# Output of a DFT surrogate (not first-principles results)

[ML-DFT (r2SCAN)] melt-quenched amorphous 48.9HfO2-21.7ZrO2-20.7SiO2-8.7B2O3 (mol%) (remark: a learned potential made the glass): ε(0) = 13.5